Properties predicted by machine learning for real and hypothetical materials (not first-principles results):

ML-PBEsol+SOC gives tetragonal Nb3Hf5 in I4_1/acd, no. 142 a phonon-limited resistivity at 300 K of 86 μΩ cm.